Estimates, from a fitted model

Columns: ML-estimated refraction index; ML-estimated hardness [GPa]; ML-estimated polycrystalline shear modulus [GPa]; ML-estimated volume per atom [Å³]; ML-estimated heat of formation [eV/atom]
ClLi₃O | 1.69, 1.89, 41.8, 11.56, -2.1
NaLaO2 | 1.89, 4.22, 43.3, 15.98, -3.0
lithium lead chloride Li₂PbCl₄ | 1.87, 0.54, 10.9, 23.1, -1.7
potassium sodium lanthanum oxide KNa₂LaO₃ (Pnma, orthorhombic) | 1.76, 2.77, 30.0, 16.80, -2.3
CuCsSb₂Br₃Cl₆ | 2.03, 0.88, 6.8, 30.9, -1.0
PO | 1.76, 3.39, 11.4, 16.57, -1.6
Na0.08Li1.92O | 1.64, 3.72, 63, 8.49, -2.0
rubidium chromium sulfide Rb₂CrS₄ | 2.16, 1.23, 7.4, 29.3, -1.0